Os(0001) on NaTaO$_3$(001)
functional: ML-r²SCAN+rVV10
remark: this method failed a lab check
W$_{sep}$: 1.28 J m⁻²

Be(0001) on WO$_2$(100)
functional: ML-r²SCAN+rVV10
remark: this method failed a lab check
W$_{sep}$: 1.88 J m⁻²

Nb(110) on RuB$_2$(110)
functional: ML-r²SCAN+rVV10
remark: this method failed a lab check
W$_{sep}$: 4.92 J m⁻²

CuAu(101) on ZrSiO4(101) (zircon structure)
functional: ML-r²SCAN+rVV10
remark: this method failed a lab check
W$_{sep}$: 0.98 J m⁻²

Ir(001) on Si2N2O(110) (sinoite structure)
functional: ML-r²SCAN+rVV10
remark: this method failed a lab check
W$_{sep}$: 2.47 J m⁻²

Ga(010) on diamond-structured C(111)
functional: ML-r²SCAN+rVV10
remark: this method failed a lab check
W$_{sep}$: 0.82 J m⁻²

In(101) on PtSi(111)
functional: ML-r²SCAN+rVV10
remark: this method failed a lab check
W$_{sep}$: 1.73 J m⁻²

NiAl(110) on Ti-terminated Ti$_5$Si$_3$(0001)
functional: ML-r²SCAN+rVV10
remark: this method failed a lab check
W$_{sep}$: 2.99 J m⁻²